Estimates, from a fitted model

# ML-estimated band-gap energy [electron-volts]; ML-estimated heat conductivity [W/(m K)]; ML-estimated formation energy [eV/atom]; ML-estimated bulk modulus [GPa]
H5I3O18Pb2Sn4: 3.39 0.99 -1.19 48.6
MnO6TeZr: 2.56 4.21 -2.30 138
Ca3Mo2N6: 1.90 6.1 -0.92 94
K3CuBr5: 1.88 0.96 -1.51 14.7
Si0.93Pb0.07: 0.57 16.1 0.04 89
As4Br2O5: 3.50 1.71 -1.14 17.6
Cs2P0.3H5As0.7O6: 5.33 0.72 -1.51 20.7
AlLaS3 (space group Cc): 3.00 1.46 -1.94 70
GdLa3Se6: 1.32 0.96 -2.21 68
RbLiZnS2 (space group P-3m1): 3.77 1.84 -1.35 37.2
AlCuDyTe4 (space group I-4): 0.79 1.02 -0.82 35.1
Se12Si3Sm4: 1.90 0.89 -1.41 49.8
ZnC4S2Br2 (space group C2/c): 2.91 1.89 -0.03 12.1
AgCu2S4Ta: 2.71 2.28 -0.66 35.8
La2Mn1.7Mg0.3Se2O3: 1.56 2.20 -2.58 82
CeTl2P1.9Se0.1S7: 2.35 0.68 -0.89 27.8
Lu0.92Pr0.08PO4: 8.48 6.7 -3.39 162
C7Gd6La2N6O8: 4.20 3.20 -2.11 108
Br6Cs2FeNa: 1.75 0.74 -1.56 17.6
ZnTe0.95S0.05: 2.21 6.6 -0.62 52
MgAlAsS: 2.75 10.3 -1.09 65
Al0.94Ga0.06P0.533Sb0.467: 1.72 11.3 -0.48 72
Pd0.2646Zn1.4994H2.529I: 3.44 1.67 -0.24 16.8
Ba2GaLiS4: 3.48 1.56 -1.84 45.8
CoNdS3: 0.70 1.89 -1.44 84
CuNi2(AsO4)2: 2.82 4.35 -1.34 94
TaCu3S0.1Se3.9: 2.36 3.01 -0.57 39.8
InAgHg2Te2.8S1.2: 0.48 0.475 -0.27 42.6
Ba8Ge2O24Ta3Y3: 4.49 2.19 -3.31 146
Ba3I2O5Tb2: 4.38 1.66 -3.18 51
SrPSe2.9S0.1: 2.71 0.77 -1.13 33.4
NaFe1.9Ti0.1O4: 1.50 4.02 -1.79 100